# Machine-learning estimates for possibly hypothetical materials (not calculations)

Ba3Mg3As2O3 (P3) was studied in ML-HSE06 with spin-orbit coupling where it matters, averaged at 300 K, over all directions, where its mean hole mass in HSE06 equals 0.8 mₑ.
Ba2GaTaO6 (Fm-3m) was studied in ML-r²SCAN, where its hole mass equals 2.0 m_e.
RbKHfS3 (C2/c) was studied in ML-r2SCAN+rVV10, where its hole mass equals 1.2 m_e.
Within ML-r2SCAN+rVV10, CuAl5S8 (F-43m) is found to have a hole mass of 1.5 m_e.
Within ML-r2SCAN+rVV10, CrSiSe3 (R-3) is found to have a hole mass of 1.5 m_e.
C22H16F6O2Se2 (P-1) was studied in ML-r2SCAN+rVV10, where its hole mass equals 6 m_e.
FrCaCrF6 (Imma) was studied in ML-r²SCAN, where its hole mass equals 19 m_e.
Within ML-HSE06 with spin-orbit coupling where it matters, averaged at 300 K, over all directions, SrRh2O4 (P-31c) is found to have a mean hole mass in HSE06 of 4 mₑ.
Within ML-r2SCAN+U, CaCo2(PO4)2 (P-1) is found to have a hole mass of 15 m_e.
Within ML-r²SCAN, K2MgCuBr3N3O12 (R-3m) is found to have a hole mass of 8 m_e.
Ca7Mn8Si17O48 (P1) was studied in ML-r2SCAN+U, where its hole mass equals 23 m_e.
Within ML-r2SCAN+rVV10, ZrZn4Ru2S3O8 (C2/c) is found to have a hole mass of 3.1 m_e.
Within ML-r2SCAN+rVV10, C22H20F12HgFr4Sb2 (P-1) is found to have a hole mass of 8 m_e.
Lu6Zn4Si2O17 (I-4) was studied in ML-r²SCAN, where its hole mass equals 6 m_e.
Within an ML model of a calculation of effective masses (r2SCAN on HSE06's structure, without spin-orbit coupling), BaSi7N10 (Pc) is found to have a mean hole mass of 2.9 mₑ.
Within ML-r²SCAN, Ca8AcLa3Np4N16 (C2/m) is found to have a hole mass of 5 m_e.
Within ML-r²SCAN, Na32LiAg7F40 (Immm) is found to have a hole mass of 8 m_e.
Within ML-r2SCAN+rVV10, P2H8Hg3NGe3Se8 (Aem2) is found to have a hole mass of 2.2 m_e.
C10H6AgClO2 (C2/c) was studied in ML-r2SCAN+rVV10, where its hole mass equals 5 m_e.
NbSeSi30 (P1) was studied in ML-r²SCAN, where its hole mass equals 1.1 m_e.
CaCoRuO6 (P312) was studied in ML-r2SCAN+U, where its hole mass equals 5 m_e.
potassium metagermanate (Cmce) was studied in ML-r²SCAN, where its hole mass equals 8 m_e.
CaB2S4 (Pbcn) was studied in ML-r²SCAN, where its hole mass equals 1.1 m_e.
Within ML-r²SCAN, holmium hydride oxide (P-1) is found to have a hole mass of 1.2 m_e.